# Values estimated by a neural network for possibly hypothetical materials

ML-r²SCAN with HSE06 band edges gives a HfCo2/ZnTe(110) Schottky junction (remark: this method failed a lab check) a φBn of 0.90 eV.
ML-r²SCAN with HSE06 band edges gives a ScGa2/Ge(110) Schottky junction (remark: this method failed a lab check) a φBn of 0.42 eV.
ML-r²SCAN with HSE06 band edges gives ScB2 on 4H-SiC(000-1) (remark: this method failed a lab check) a φBn of 0.75 eV.
ML-r²SCAN with HSE06 band edges predicts that a Sc3Si5/Ge(111) Schottky junction (remark: this method failed a lab check) has a φBn of 0.27 eV.
ML-r²SCAN with HSE06 band edges gives a PtAl2/AlP(110) Schottky junction (remark: this method failed a lab check) a φBn of 0.82 eV.
ML-r²SCAN with HSE06 band edges gives VPt on ZnTe(110) (remark: this method failed a lab check) a φBn of 1.11 eV.
ML-r²SCAN with HSE06 band edges predicts that a Cr3Ge/O-terminated diamond(110) Schottky junction (remark: this method failed a lab check) has a φBn of 3.04 eV.
ML-r²SCAN with HSE06 band edges gives a CaAu5/CdS(000-1) Schottky junction (remark: this method failed a lab check) a φBn of 0.10 eV.